Machine-learning estimates, not calculations

Task: estimate the estimated HSE06 result for As on Zr's site next to a vacancy of O in monoclinic ZrO2.
Answer: energy released by the reaction As_Zr(-1) + v_O(+2) → As_Zr–v_O(+1) 1.5 eV

Task: estimate the ML-HSE06 result for a pair made of a Si-on-Hf substitution and vanadium in an interstitial position in monoclinic HfO2 (remark: shallow levels aren't counted).
Answer: transition level above valence band (+2/+1) 3.19 eV

Task: estimate the estimated HSE06 result for the Zn_Si substitutional defect directly beside As substituting for Si in 4H-SiC (P63mc) (remark: shallow levels aren't counted).
Answer: location of ε(+1/0) above the valence band edge 0.04 eV

Task: estimate the estimated r2SCAN result for interstitial C atoms, q = 0 in Al2O3 (corundum).
Answer: activation energy for migration 2.94 eV

Q: What does surrogate HSE06 give for the nearest-neighbour pair of Te at a site normally held by Si and Pd at a site normally held by Si in diamond cubic Si (Fd-3m)?
A: The complex binding energy, Pd_Si(-1) + Te_Si(+1) → Pd_Si–Te_Si(0) is 1.5 eV.